Estimated by a model fitted to DFT

{"formula": "Rh2P (111) with an Ir (100) overlayer", "xc": "surrogate r²SCAN+rVV10", "work of separation [J/m²]": 3.88}
{"formula": "LaMg2 (111) with an Y2C (0001) overlayer", "xc": "surrogate r²SCAN+rVV10", "work of separation [J/m²]": 1.9}
{"formula": "NaLuS2 (0001) with a ZrTe2 (0001) overlayer", "xc": "surrogate r²SCAN+rVV10", "remark": "this method failed a lab check: work of separation", "work of separation [J/m²]": 0.39}
{"formula": "ZrSiS (001) with a HfC (100) overlayer", "xc": "surrogate r²SCAN+rVV10", "work of separation [J/m²]": 0.8}
{"formula": "BaSnO3 (100) with a Co2MnGe (100) overlayer", "xc": "surrogate r²SCAN+rVV10", "remark": "this method failed a lab check: work of separation", "work of separation [J/m²]": 2.96}
{"formula": "Rb2PtCl6 (110) with an Y2C3 (110) overlayer", "xc": "surrogate r²SCAN+rVV10", "remark": "this method failed a lab check: work of separation", "work of separation [J/m²]": 2.15}
{"formula": "Pm-3m SrTl(110) on I-4 ZnGa2Te4(100)", "xc": "surrogate r²SCAN+rVV10", "remark": "this method failed a lab check: work of separation", "work of separation [J/m²]": 1.14}
{"formula": "Zr5Ge3 (0001) with a TaSi2 (0001) overlayer", "xc": "surrogate r²SCAN+rVV10", "work of separation [J/m²]": 3.61}
{"formula": "R-3m Sr2NBr(0001) on Cmcm InVO4(010)", "xc": "surrogate r²SCAN+rVV10", "work of separation [J/m²]": 1.04}
{"formula": "RuB2 (001) with a NbIr (101) overlayer", "xc": "surrogate r²SCAN+rVV10", "work of separation [J/m²]": 5.08}
{"formula": "Li2Te (111) with a Tb (0001) overlayer", "xc": "surrogate r²SCAN+rVV10", "remark": "this method failed a lab check: work of separation", "work of separation [J/m²]": 1.01}
{"formula": "Zn (0001) with a HoTl (110) overlayer", "xc": "surrogate r²SCAN+rVV10", "work of separation [J/m²]": 1.65}
{"formula": "Pm-3n Nb3Au(110) on R3m RbIO3(11-20)", "xc": "surrogate r²SCAN+rVV10", "remark": "this method failed a lab check: work of separation", "work of separation [J/m²]": 4.53}
{"formula": "Co2Al9 (001) with a TbMg (100) overlayer", "xc": "surrogate r²SCAN+rVV10", "work of separation [J/m²]": 2.93}
{"formula": "Ca4Al6O13 (100) with a Ba3TiS5 (001) overlayer", "xc": "surrogate r²SCAN+rVV10", "work of separation [J/m²]": 1.26}
{"formula": "NbAu2 (11-20) with a FePt (001) overlayer", "xc": "surrogate r²SCAN+rVV10", "work of separation [J/m²]": 4.78}
{"formula": "Mo2N (101) with a TaNi3 (010) overlayer", "xc": "surrogate r²SCAN+rVV10", "work of separation [J/m²]": 5.62}
{"formula": "P21/m ZrS3(001) on Fm-3m BaTe(100)", "xc": "surrogate r²SCAN+rVV10", "work of separation [J/m²]": 0.34}
{"formula": "Rh (111) deposited on MoB2 (10−14)", "xc": "surrogate r²SCAN+rVV10", "remark": "this method has passed no lab check, and failed one on pairs that react", "work of separation [J/m²]": 4.34}
{"formula": "Bi2Te2Se (0001) with a PrCd (110) overlayer", "xc": "surrogate r²SCAN+rVV10", "remark": "this method failed a lab check: work of separation", "work of separation [J/m²]": 1.09}
{"formula": "Ti5Se4 (100) with a NiMnSb (110) overlayer", "xc": "surrogate r²SCAN+rVV10", "work of separation [J/m²]": 1.01}
{"formula": "Ni (001) deposited on HfSiO4 (100)", "xc": "surrogate r²SCAN+rVV10", "remark": "this method failed a lab check: a work of adhesion's change between two substrates", "work of separation [J/m²]": 1.26}
{"formula": "Li (110) deposited on NbN (110)", "xc": "surrogate r²SCAN+rVV10", "remark": "this method has passed no lab check, and failed one on pairs that react", "work of separation [J/m²]": 2.51}
{"formula": "ZrH2 (101) with a Dy (0001) overlayer", "xc": "surrogate r²SCAN+rVV10", "work of separation [J/m²]": 2.24}